Provenance: each value below was estimated by a machine-learned model emulating the named method, and none was calculated or measured. Some random noise has been added.

Estimated HSE06 | the complex formed by a H-on-P substitution and an Ag-on-In substitution in InP (indium phosphide) | binding energy (positive if they attract) (between neutral defects) | 1.2 eV
The E_bind (neutral defects, energy released on pairing) obtained with estimated HSE06 for the W_Ti-Zrᵢ associate in rutile TiO₂ (P4₂/mnm, No. 136) is 1.2 eV.
Within estimated HSE06, the binding energy Eb (isolated defects minus complex) for neutral pair from neutral constituents for interstitial Zr neighboring interstitial Cr in alpha-Al2O3 (R-3c, #167) comes to 0.71 eV.
Method: estimated HSE06; property: pair binding energy (positive means attraction) for neutral defects; structure: the Mo_i-Pt_i complex in hexagonal La2O3 (P-3m1, no. 164); value: 1.2 eV.
As for the vacancy–N complex (v_Ga–Nᵢ) in cubic gallium monoarsenide, the binding energy (positive if they attract) (between neutral defects) with estimated HSE06 comes out at 1.8 eV.
